Machine-learning estimates, not calculations

AgAlSe$_2$(101)/SiSe$_2$(010) interface by surrogate r2SCAN+rVV10 -> work per unit area to separate the interface into two free surfaces 0.33 J/m^2
P6/mmm YGa2(10-11) on Pbam Ru5Si3(010) by surrogate r2SCAN+rVV10 -> work per unit area to separate the interface into two free surfaces 3.29 J/m^2
Ru$_4$Si$_3$(001)/NbRu(111) interface by surrogate r2SCAN+rVV10 -> work per unit area to separate the interface into two free surfaces 5.28 J/m^2
Ti$_2$GaC(0001)/Cu$_3$NbS$_4$(110) interface by surrogate r2SCAN+rVV10 (remark: this method failed a lab check: work of separation) -> work per unit area to separate the interface into two free surfaces 2.72 J/m^2
Fd-3m Si(110) on Immm LiC(011) by surrogate r2SCAN+rVV10 -> work per unit area to separate the interface into two free surfaces 0.93 J/m^2
P63/mmc AlTi4N3(0001) on R-3m Ti8C5(01-15) by surrogate r2SCAN+rVV10 -> work per unit area to separate the interface into two free surfaces 3.88 J/m^2
VIr$_3$(100)/LaSeF(10$\bar{1}$0) interface by surrogate r2SCAN+rVV10 (remark: this method failed a lab check: work of separation) -> work per unit area to separate the interface into two free surfaces 0.99 J/m^2
W$_5$Si$_3$(101)/YIr$_2$(111) interface by surrogate r2SCAN+rVV10 -> work per unit area to separate the interface into two free surfaces 4.64 J/m^2
Ni$_3$P(100)/BaAg$_2$(011) interface by surrogate r2SCAN+rVV10 -> work per unit area to separate the interface into two free surfaces 1.95 J/m^2
TaB(001)/Ni$_5$Ge$_3$(110) interface by surrogate r2SCAN+rVV10 -> work per unit area to separate the interface into two free surfaces 4.31 J/m^2
BaF$_2$(110)/BaO$_2$(001) interface by surrogate r2SCAN+rVV10 -> work per unit area to separate the interface into two free surfaces 0.4 J/m^2
Pd(001) deposited on B-terminated ReB$_2$(0001) by surrogate r2SCAN+rVV10 (remark: this method has passed no lab check, and failed one on pairs that react) -> reversible work per unit area to separate the interface into two free surfaces 3.44 J/m^2
Pb(001) on SiO2(110) (rutile structure) by surrogate r2SCAN+rVV10 (remark: this method failed a lab check: a work of adhesion's change between two substrates) -> reversible work per unit area to separate the interface into two free surfaces 0.5 J/m^2
LaPd$_3$(100)/AgGaSe$_2$(110) interface by surrogate r2SCAN+rVV10 (remark: this method failed a lab check: work of separation) -> work per unit area to separate the interface into two free surfaces 1.71 J/m^2
P-3m1 SrZn2As2(0001) on I41/a BaMoO4(101) by surrogate r2SCAN+rVV10 -> work per unit area to separate the interface into two free surfaces 0.6 J/m^2
CaZnF$_4$(101)/monoclinic BiVO$_4$(110) interface by surrogate r2SCAN+rVV10 -> work per unit area to separate the interface into two free surfaces 1.23 J/m^2
LaZn(110)/Sr$_3$P$_4$(100) interface by surrogate r2SCAN+rVV10 (remark: this method failed a lab check: work of separation) -> work per unit area to separate the interface into two free surfaces 1.47 J/m^2
Pnma SrRuO3(100) on P63/mmc Hf(0001) by surrogate r2SCAN+rVV10 -> work per unit area to separate the interface into two free surfaces 4.53 J/m^2
LiTl(110)/InAs(110) interface by surrogate r2SCAN+rVV10 (remark: this method failed a lab check: work of separation) -> work per unit area to separate the interface into two free surfaces 0.97 J/m^2
NbAs$_2$(20$\bar{1}$)/SrZnF$_4$(101) interface by surrogate r2SCAN+rVV10 (remark: this method failed a lab check: work of separation) -> work per unit area to separate the interface into two free surfaces 0.89 J/m^2
MgB$_4$(001)/ZnSnP$_2$(101) interface by surrogate r2SCAN+rVV10 -> work per unit area to separate the interface into two free surfaces 1.51 J/m^2
Cu$_2$ZnSnS$_4$(001)/rhombohedral LaAlO$_3$(01$\bar{1}$2) interface by surrogate r2SCAN+rVV10 -> work per unit area to separate the interface into two free surfaces 1.49 J/m^2
CuPd(110) deposited on Ta$_3$N$_5$(011) by surrogate r2SCAN+rVV10 (remark: this method failed its lab check) -> reversible work per unit area to separate the interface into two free surfaces 1.76 J/m^2
Cu$_2$O(111)/Ca$_2$Pt$_3$O$_8$(0001) interface by surrogate r2SCAN+rVV10 -> work per unit area to separate the interface into two free surfaces 1.37 J/m^2